Neural-network predictions for real and hypothetical materials.

With ML-r2SCAN, we obtain for YPO4 [I4_1/amd, No. 141] a Young's modulus (Y) of 175 GPa.
Calculations on BaCd5Fe2Ga2O12 [Amm2] with ML-r²SCAN+U yield a Young's modulus (Y) of 120 GPa.
Calculations on NbIn31P32 [P-43m, No. 215] with ML-r2SCAN yield a Young's modulus (Y) of 84 GPa.
Calculations on Li3Mg2Al5Pd4Pt6 [P4/mmm, No. 123] with ML-r2SCAN yield a Young's modulus (Y) of 156 GPa.
With ML-r2SCAN, we obtain for ScPt2Cu [I4/mmm, No. 139] a Young's modulus (Y) of 190 GPa.
Calculations on CaMg5Zn2 [Immm, No. 71] with ML-r2SCAN yield a Young's modulus (Y) of 56 GPa.
Calculations on Ca2CuO2F2 [I4/mmm, No. 139] with ML-r2SCAN yield a Young's modulus (Y) of 150 GPa.
Calculations on TaCF [P4/mmm] with ML-r2SCAN yield a Young's modulus (Y) of 268 GPa.
Calculations on Ta4Ti8Nb4PdRh [I4/mmm, No. 139] with ML-r2SCAN yield a Young's modulus (Y) of 121 GPa.
Calculations on Pd13Si2 [P-1, No. 2] with ML-r2SCAN yield a Young's modulus (Y) of 102 GPa.
With ML-PBEsol, we obtain for Nd6Al2O [Fm-3m, No. 225] a Young's modulus (Y) of 76 GPa.
With ML-r2SCAN, we obtain for Y2Cd6Sn3 [P-62m, No. 189] a Young's modulus (Y) of 57 GPa.
Calculations on Sr3YSe4 [R-3] with ML-r²SCAN+rVV10 yield a Young's modulus (Y) of 85 GPa.
With ML-r2SCAN, we obtain for CoIn2Se4 [I-4, No. 82] a Young's modulus (Y) of 46.8 GPa.
With ML-r2SCAN, we obtain for Ca4Mg2B2O9 [P-1] a Young's modulus (Y) of 154 GPa.
With ML-r²SCAN+rVV10, we obtain for Gd2TeSe [R-3m] a Young's modulus (Y) of 89 GPa.
With ML-r2SCAN, we obtain for FePd31 [Cmmm, No. 65] a Young's modulus (Y) of 162 GPa.
Calculations on ScCu6O8 [Fm-3m] with ML-r²SCAN+U yield a Young's modulus (Y) of 120 GPa.
Calculations on Ba4PdSi3 [Pmm2, No. 25] with ML-r2SCAN yield a Young's modulus (Y) of 35.8 GPa.
Calculations on CsV16C8Al4Se8 [P3m1, No. 156] with ML-r2SCAN yield a Young's modulus (Y) of 77 GPa.
Calculations on TaFe3Mn12 [P4/mmm, No. 123] with ML-r2SCAN yield a Young's modulus (Y) of 174 GPa.
Calculations on Ta11RuSi24 [C2, No. 5] with ML-r2SCAN yield a Young's modulus (Y) of 367 GPa.
With ML-r2SCAN, we obtain for Sr2Ca3YSb12 [P2_1/c, No. 14] a Young's modulus (Y) of 53 GPa.
Calculations on Sc24Sn4C7N5 [P3m1, No. 156] with ML-r2SCAN yield a Young's modulus (Y) of 169 GPa.